Task: estimate the ML-r2SCAN result for SrIr5As2 in Immm.
Answer: lowest bulk plasmon energy 18.1 eV

Task: estimate the ML-r2SCAN result for Zr2Al2Hg7Sb7Au2 in I4/mmm.
Answer: lowest bulk plasmon energy 12.6 eV

Q: What does ML-r2SCAN give for NpTe2 in P4/nmm?
A: The lowest bulk plasmon energy is 16.3 eV.

Task: estimate the ML-r2SCAN result for Al3Ru5 in Pbam.
Answer: lowest bulk plasmon energy 21.5 eV

Task: estimate the ML-r2SCAN result for Y10Sn6SO in P-6m2.
Answer: lowest bulk plasmon energy 13.9 eV

Q: What does ML-r2SCAN give for YTi2Bi3Pd5Pt9 in Pmmm?
A: The lowest bulk plasmon energy is 14.5 eV.

Task: estimate the ML-r2SCAN result for Sr2CaPt2 in Immm.
Answer: lowest bulk plasmon energy 7.3 eV

Task: estimate the ML-r2SCAN result for Nb8N5 in P-4m2.
Answer: lowest bulk plasmon energy 17.5 eV